Surrogate-model predictions

crystal  functional  remark  result
cubic TiC(100)/monoclinic Cu₂SiSe₃(010) interface  ML-predicted r2SCAN+rVV10  this method failed a lab check: work of separation  work per unit area to separate the interface into two free surfaces 1.1 J m-2
hexagonal Nb₂GaC(0001)/L12 ThRh₃(110) interface  ML-predicted r2SCAN+rVV10  -  work per unit area to separate the interface into two free surfaces 5.12 J m-2
TiN(001) on Ga2O3(11−20) (corundum structure)  ML-predicted r2SCAN+rVV10  this method failed a lab check: a work of adhesion's change between two substrates  reversible work per unit area to separate the interface into two free surfaces 1.61 J m-2
Pnma Co2Si(100) on Im-3m Na(110)  ML-predicted r2SCAN+rVV10  -  work per unit area to separate the interface into two free surfaces 1.64 J m-2
Fm-3m Cu(100) on Fm-3m Pt(111)  ML-predicted r2SCAN+rVV10  -  work per unit area to separate the interface into two free surfaces 4.3 J m-2
cubic LaPb₃(110)/cubic HfO₂(110) interface  ML-predicted r2SCAN+rVV10  this method failed a lab check: work of separation  work per unit area to separate the interface into two free surfaces 1.51 J m-2
tetragonal Hf₃Te₂(001)/orthorhombic MgTi₂O₅(110) interface  ML-predicted r2SCAN+rVV10  this method failed a lab check: work of separation  work per unit area to separate the interface into two free surfaces 0.36 J m-2
cubic Li₃Sb(110)/orthorhombic Ca₃SiO(001) interface  ML-predicted r2SCAN+rVV10  -  work per unit area to separate the interface into two free surfaces 0.85 J m-2
AuCu3-type TmIn₃(100)/orthorhombic Ag₃Sn(100) interface  ML-predicted r2SCAN+rVV10  -  work per unit area to separate the interface into two free surfaces 1.68 J m-2
rhombohedral HgIn(112̄0)/rhombohedral TlSbTe₂(0001) interface  ML-predicted r2SCAN+rVV10  this method failed a lab check: work of separation  work per unit area to separate the interface into two free surfaces 0.57 J m-2
AuCu3-type TmIn₃(100)/hexagonal PrBr₃(112̄0) interface  ML-predicted r2SCAN+rVV10  this method failed a lab check: work of separation  work per unit area to separate the interface into two free surfaces 0.57 J m-2
cubic PrB₆(111)/MAX-phase Zr₂InN(0001) interface  ML-predicted r2SCAN+rVV10  -  work per unit area to separate the interface into two free surfaces 3.61 J m-2